Surrogate-model predictions

Crystal & Symmetry & Case & Theory & Migration barrier [eV] \\
\hline
wurtzite ZnO & - & diffusion of the Nb$_\text{Zn}$-V$_\text{Zn}$ complex, doubly negative & surrogate hybrid DFT (HSE06) & 1.36 \\
InGaAs2 & P-4m2 & Al migration by the interstitial mechanism, ordered zinc-blende, charge +1 & ML-estimated DFT (r2SCAN) & 0.93 \\
ZnSe & F-43m & P migration by the interstitial mechanism, zinc-blende, charge +1 & ML-estimated DFT (r2SCAN) & 0.73 \\
ZrO2 & P42/nmc & K migration by the interstitial mechanism, tetragonal, charge +1 & ML-predicted DFT (r2SCAN) & 1.85 \\
wurtzite BeO & - & diffusion of the Hf$_\text{Be}$-V$_\text{Be}$ complex, net charge 0 & ML-estimated DFT (r2SCAN) & 2.86 \\
diamond-cubic C & - & manganese diffusing interstitially, triply positive & estimated DFT (r2SCAN) & 2.25 \\
α-quartz SiO$_{2}$ & - & iron diffusing interstitially, net charge 0 & estimated hybrid DFT (HSE06) & 0.25 \\
polar orthorhombic HfO$_{2}$ & - & phosphorus diffusing interstitially, triply positive & surrogate DFT (r2SCAN) & 1.6 \\